Neural-network predictions for known or invented materials

Crystal, Space group, Functional, Modulus of rigidity [GPa]
Nb6Al3BiMo2, C2/m, ML-DFT-r2SCAN, 65
RbTl2BiF6, "P21/c, No. 14", ML-DFT-r2SCAN, 8.0
NaBe4Sb3, "Cmcm, No. 63", ML-DFT-r2SCAN, 27.2
Cu2ScO4, Imma, ML-r2SCAN+U, 61
BiAlF6, R-3, ML-r2SCAN+rVV10, 27.8
ZrCO4, "Cmmm, No. 65", ML-DFT-r2SCAN, 66
C2H10Cr2Cd4N2O12, "P-1, No. 2", ML-r2SCAN+rVV10, 15.1
Ba3Pt3InGe2, Amm2, ML-DFT-r2SCAN, 20.7
Y2AlTeOBr3Cl2, "C2/c, No. 15", ML-DFT-r2SCAN, 7.5
BiHgS3, R3, ML-DFT-r2SCAN, 9.6
CuGa5Se8, "P-42m, No. 111", ML-r2SCAN+rVV10, 27.5
Ge2Ti2Rh3, "R-3m, No. 166", ML-DFT-r2SCAN, 59